Within ML-r²SCAN, Ba2MgNpO6 (space group P21/c) is found to have an estimated band gap of 2.21 eV. orthorhombic yttrium disilicide (space group Cmcm, No. 63) was studied in ML-r²SCAN, where its estimated band gap equals 0.00 eV. Within ML-r2SCAN+rVV10, NiHgMnMo4B7N7S8Cl6 (space group P-3) is found to have an estimated band gap of 0.52 eV. Al2Ga (space group I4/mcm) was studied in ML-r²SCAN, where its estimated band gap equals 0.00 eV.